Estimates, from a fitted model

Each compound, then its ML-estimated bulk modulus B [GPa]
PtF2, 106
monoclinic SCl4 (C2/c, no. 15), 7.6
ZrN2, 285
B6N, 218
Zn2.99Gd0.01Sb2, 52
orthorhombic Yb2Te3 (Pnma, no. 62), 48.9
Sn2La2Se7, 52
hexagonal Mo3Fe2S8 (P6_3mc, no. 186), 78
BIO2F6, 13.6
FeSr2PO6, 149
TaSb0.8Y0.2, 131
MoTi0.098N0.882, 337
MgS6O13, 17.5
Ba2LiSnHO4, 49.1
cubic Cu0.2Ba0.8O (Fm-3m, no. 225), 81
ReNa3SO8, 36.0
In1.21Fe0.79O3, 187
Sm0.9Ce0.1, 35.6
MnB12, 223
CoCdP2O7, 81
PtZr2, 144
PtC2N2O, 15.6
YbSr, 14.9
Y0.62Yb0.38H1.92, 69
Mg0.997Al1.981Cr0.002Zn0.02O4, 197
IrCdO3, 194
Ba4Sr3Li6Ge5, 31.1
Fe0.95Y0.0045Mn0.0405Mg0.005CO3, 118
Be3Al1.97Cr0.03Si6O18, 176
CHfInZr, 140
Cr4YLiO8, 184
PdS0.16Se1.84, 42.5